Surrogate-model predictions

formula	theory	remark	result
Ti3AlC(100) grown on CoPt(100)	ML-predicted r2SCAN+rVV10	-	ideal work of separation (W_sep) 4.64 J m-2
Ta3B2(110) grown on Ni3Si(111)	ML-predicted r2SCAN+rVV10	-	ideal work of separation (W_sep) 4.66 J m-2
HoTl(111) grown on cubic C(111)	ML-predicted r2SCAN+rVV10	this method failed a lab check: work of separation	ideal work of separation (W_sep) 3.42 J m-2
I4/mmm Y2BiO2(001) on P-6m2 TaN(10-10)	ML-predicted r2SCAN+rVV10	-	ideal work of separation (W_sep) 2.76 J m-2
VH2(111) grown on Nb3Au(110)	ML-predicted r2SCAN+rVV10	-	ideal work of separation (W_sep) 3.73 J m-2
Sn(100) grown on hexagonal Co(10-11)	ML-predicted r2SCAN+rVV10	-	ideal work of separation (W_sep) 2.77 J m-2
Im-3m V(110) on F-43m CdS(110)	ML-predicted r2SCAN+rVV10	this method failed a lab check: work of separation	ideal work of separation (W_sep) 2.65 J m-2
Sb2Te(0001) grown on Al(100)	ML-predicted r2SCAN+rVV10	-	ideal work of separation (W_sep) 0.7 J m-2
SiC(111)A (F-43m) grown on Cu2O(111)	ML-predicted r2SCAN+rVV10	-	ideal work of separation (W_sep) 2.77 J m-2
Cu(111) grown on ZrH2(112)	ML-predicted r2SCAN+rVV10	-	ideal work of separation (W_sep) 2.4 J m-2
KNO3(11-20) grown on cubic ZnS(110)	ML-predicted r2SCAN+rVV10	-	ideal work of separation (W_sep) 0.31 J m-2
CrSb(0001) grown on YN(100)	ML-predicted r2SCAN+rVV10	this method failed a lab check: work of separation	ideal work of separation (W_sep) 2 J m-2
W(110)/Ga-terminated 211 MAX-structured Ti2GaC(0001) interface	ML-predicted r2SCAN+rVV10	this method has passed no lab check, and failed one on pairs that react	separation work 4.51 J m-2
NbAu2(10-10) grown on MgF2(101)	ML-predicted r2SCAN+rVV10	this method failed a lab check: work of separation	ideal work of separation (W_sep) 1.49 J m-2
Y3Ge5(011) grown on HfSe3(101)	ML-predicted r2SCAN+rVV10	this method failed a lab check: work of separation	ideal work of separation (W_sep) 0.96 J m-2
Fe(110) on TiO2(100) (rutile structure)	ML-predicted r2SCAN+rVV10	this method failed a lab check: a work of adhesion's change between two substrates	separation work 1.59 J m-2
VRh3(110) grown on cubic C(110)	ML-predicted r2SCAN+rVV10	this method failed a lab check: work of separation	ideal work of separation (W_sep) 4.72 J m-2
I-4 Zr3Te(110) on Amm2 KNbO3(010)	ML-predicted r2SCAN+rVV10	this method failed a lab check: work of separation	ideal work of separation (W_sep) 1.89 J m-2
P4/mmm CoPt(100) on Fm-3m Mg2Si(111)	ML-predicted r2SCAN+rVV10	this method failed a lab check: work of separation	ideal work of separation (W_sep) 2.97 J m-2
TmTl(111) grown on Cu3Al(100)	ML-predicted r2SCAN+rVV10	-	ideal work of separation (W_sep) 2.31 J m-2
TaNi2(110) grown on FePd(101)	ML-predicted r2SCAN+rVV10	-	ideal work of separation (W_sep) 4.13 J m-2
Pt3Sn(111) on NiSi(111) (MnP structure)	ML-predicted r2SCAN+rVV10	this method has passed no lab check, and failed one on pairs that react	separation work 3.12 J m-2
Fm-3m Cu(110) on P63/mmc Lu(0001)	ML-predicted r2SCAN+rVV10	-	ideal work of separation (W_sep) 3.36 J m-2
P63/mmc V2GaC(0001) on P6/mmm LaCu2(10-10)	ML-predicted r2SCAN+rVV10	-	ideal work of separation (W_sep) 3.4 J m-2
Pb(111) grown on Sn(100)	ML-predicted r2SCAN+rVV10	-	ideal work of separation (W_sep) 0.97 J m-2
Ta(110)/fluorite-structured BaF2(111) interface	ML-predicted r2SCAN+rVV10	this method failed a lab check: a work of adhesion's change between two substrates	separation work 0.79 J m-2
Ir(100) grown on ScB2(11-20)	ML-predicted r2SCAN+rVV10	-	ideal work of separation (W_sep) 5.44 J m-2
Nb(100) grown on Sr2Si(100)	ML-predicted r2SCAN+rVV10	this method failed a lab check: work of separation	ideal work of separation (W_sep) 1.54 J m-2
P63/mmc Mg(10-10) on Pm-3m VIr3(111)	ML-predicted r2SCAN+rVV10	-	ideal work of separation (W_sep) 3.18 J m-2
I4/mmm In(001) on Fm-3m NdS(100)	ML-predicted r2SCAN+rVV10	-	ideal work of separation (W_sep) 0.87 J m-2
Cu(001)/C49-structured HfSi2(111) interface	ML-predicted r2SCAN+rVV10	this method has passed no lab check, and failed one on pairs that react	separation work 3.12 J m-2
Fm-3m Ir(110) on Fd-3m YPt2(110)	ML-predicted r2SCAN+rVV10	-	ideal work of separation (W_sep) 5.02 J m-2